Machine-learning estimates, not calculations

We ran estimated r²SCAN+rVV10 on Au(100) on VTc(111) and found that its work of separation W_sep is 3.54 J/m². We ran estimated r²SCAN+rVV10 on ZnRh2O4(100) on ZnTe(100) and found that its work of separation W_sep is 1.66 J/m². When CeO2(111) on ZnFe2O4(111) is calculated with estimated r²SCAN+rVV10, the work of separation W_sep is 1.1 J/m². When Ni3Si(111) on Zr(0001) is calculated with estimated r²SCAN+rVV10, the work of separation W_sep is 4.5 J/m². When HoTe(100) on LiGa(111) is calculated with estimated r²SCAN+rVV10, the work of separation W_sep is 0.8 J/m². When the interface between Ce(001) and MoO2(100) (tugarinovite type) is calculated with estimated r²SCAN+rVV10 (remark: this method has passed no lab check, and failed one on pairs that react), the work of separation W_sep is 2.96 J/m². When ZrSiSe(001) on PbS(100) is calculated with estimated r²SCAN+rVV10 (remark: this method failed a lab check: work of separation), the work of separation W_sep is 0.34 J/m². When ErSb(100) on SnTe(100) is calculated with estimated r²SCAN+rVV10 (remark: this method failed a lab check: work of separation), the work of separation W_sep is 1.01 J/m². When the interface between Os(0001) and YTaO4(010) (M′-fergusonite type) is calculated with estimated r²SCAN+rVV10 (remark: this method failed a lab check: a work of adhesion's change between two substrates), the work of separation W_sep is 0.88 J/m². When HfMo2(100) on LuMg(100) is calculated with estimated r²SCAN+rVV10, the work of separation W_sep is 4.25 J/m². We ran estimated r²SCAN+rVV10 on YCuO2(11-20) on MgCl2(0001) and found that its work of separation W_sep is 0.32 J/m². We ran estimated r²SCAN+rVV10 on TaTe2(20-1) on DyH2(111) and found that its work of separation W_sep is 1.32 J/m².